Approximate values: calculated results with some random noise added.

The approximate HSE06 hybrid DFT functional places the association energy (neutral pair from neutral constituents, > 0 is attractive) for the (Ag_Zn–Cl_S) defect complex in cubic zinc sulphide at about 3.99 eV.
For reference, the approximate HSE06 hybrid DFT association energy (neutral pair from neutral constituents, > 0 is attractive) for the (Ti_Hf–V_Hf) defect complex in zircon-type hafnium silicate is about 0.93 eV.
Result for the CF/ZrNI vdW heterojunction (remark: this method failed a lab check: barrier for holes), approximate r2SCAN+rVV10 with HSE06 band edges level, valence band lineup (bottom layer measured from the top layer): about 3.8 eV.
Within approximate r2SCAN+rVV10 with HSE06 band edges, the barrier height Φ_Bp for the YSb(100)/YNiSb(100) contact (remark: this method failed a lab check: a barrier's change between two metals on one substrate) comes to about 0.0 eV.
Approximate r2SCAN (VASP, relaxed, k points: 4) | As substituting for Ge in plane 4 (site 3, 1 Ge and 3 Si neighbors) at the a-Ti0.50(Si,Ge)0.50/Si0.5Ge0.5 interface, sample 6 | segregation energy relative to the bulk | -0.64 eV
The approximate HSE06 hybrid DFT data give the association energy (neutral pair from neutral constituents, > 0 is attractive) for the (N_O–Na_i) defect complex in α-quartz silica as 4.76 eV.
We report the approximate r2SCAN (VASP, relaxed) electron Schottky barrier shift Δφ_Bn for a-Ti0.50Si0.50/Si (wide contact sample 1, dopant: As_Si, plane 4, site 1, NN: 4 Si) as about -0.17 eV.
Based on approximate HSE06 hybrid DFT, the association energy (neutral pair from neutral constituents, > 0 is attractive) for N on O's site next to Sn on Ga's site in β-Ga2O3 (C2/m) is estimated at 2.36 eV.
Next is TbTe(100) grown on Ni2Si(001), where approximate r2SCAN+rVV10 puts the W_sep at 1.27 J m-2.
Next is the (C_O–In_Hf) defect complex in monoclinic hafnia, where approximate r2SCAN meta-GGA puts the energy of the lowest-lying structure found with net charge -3 and pair distance 4.6 Å, referenced to the closest pair at about 0.02 eV.
[approximate PBE0] The association energy (C_O^••• + Mg_Al′ → (C_O-Mg_Al)^••, > 0 is attractive) for the (C_O–Mg_Al) defect complex in sapphire (aluminum oxide) is about 1.77 eV.
For substitutional C on Ge or Si sites at the Si0.75Ge0.25/Si(001) interface (2D concentration of 0.42×10¹⁴ atoms per cm²) (remark: the alloy is an ordered stand-in), the change in the band offsets of Si0.75Ge0.25 relative to Si expected from approximate r2SCAN meta-GGA is -0.02 eV.
Turning to a crystalline Ir3Hf electrode on ZrO2, with 4.5 O/nm² at the interface (remark: a learned potential made the glass), the approximate r2SCAN meta-GGA rigid work of separation amounts to about 4.48 J m-2.
Next is the (Sn_Ga–Zn_Ga) defect complex in monoclinic IGZO (#10, ordered mixed crystal), where approximate HSE06 hybrid DFT puts the association energy (neutral pair from neutral constituents, > 0 is attractive) at about 3.2 eV.
The approximate HSE06 hybrid DFT interfacial segregation energy (Si bulk reference) for substitutional Bi on Ge or Si sites at the Si0.5Ge0.5/Si(110) interface (2D concentration of 1.19×10¹⁴ atoms per cm²) (remark: the alloy is an ordered stand-in) is about 0.03 eV.
